Machine-learning estimates, not calculations

{"formula": "diamond cubic silicon", "case": "Pt on a lattice site complexed with a Si self-interstitial", "xc": "surrogate HSE06", "binding energy of the complex for (Pt_Si–Si_i)•• from Pt_Si× + Si_i•• (> 0 is attractive) [eV]": 1.85}